Estimates, from a fitted model

For each compound: ML-estimated bulk modulus [GPa]; ML-estimated atomic volume [Å³]; ML-estimated thermal conductivity k [W/(m K)]; ML-estimated linear thermal expansion coefficient [ppm/K]
hafnium telluride HfTe: 107 23 4.99 9.5
CuGe4Zr2 (No. 63): 122 17.1 14.5 12.1
Zr2.08Ni2Sn0.92 intermetallic: 148 17.1 14.0 10.6
CrCsClO3 (No. 14): 13.9 22 1.24 32.2
manganese zinc cobalt phosphide Mn0.75Zn0.25CoP: 150 11.9 4.07 12.7
Fe2.48Ni0.52P: 165 11.4 6.1 11.8
Gd3N5O12: 63 12.9 2.22 18.1
rubidium platinum oxide RbPtO2: 48.9 19.1 3.83 19.1
Sr0.5Ba1.5YCu3O7: 113 13.1 5.4 15.1
Pnma SrLiAsO4: 70 13.3 2.50 14.2